Estimates, from a fitted model

For each compound: ML-estimated a-axis lattice constant [ångströms]; ML-estimated Debye characteristic temperature [K]; ML-estimated coefficient of linear thermal expansion [ppm/K]; ML-estimated volume per atom [Å³]
Er2SnCu2 (P4_2/mnm) | 7.3 270 13.9 20
TaMnN (P4/nmm) | 3.21 450 8.1 11.3
SrCo2Ge4O11 (P6_3/mmc) | 7.2 450 9.7 12.0
Cl6CoNiRb (P42/mnm) | 7.3 180 26.9 25
BaBe2NO3F3 (P63) | 6.9 350 18.9 12.6
Rb3Sb2Ag3 (R-3m) | 6.3 140 36.5 33
EuGdPb (F-43m) | 6.6 170 15.8 32
LaGa5Pd (P4/mmm) | 4.39 300 15.6 19.2
(AsI4)2IrF6 (Fm-3m) | 11.2 120 28.5 29
Zr5Al2.12Si0.88 (P6_3/mcm) | 8.3 370 9.7 20
Be3Cu2As10 (F-43m) | 6.9 360 9.0 18.6
Mg2.94Mn0.06Sb0.49Bi1.5Te0.01 (P-3m1) | 4.72 180 21.2 27
Rb4Ge23 (Pm-3n) | 11.3 260 14.8 24
SmGaGe (I41md) | 4.15 350 13.9 21
CdPbF6 (R-3) | 5.40 200 26.1 15.6
BaSi2As2 (P4_2mc) | 6.8 310 10.0 25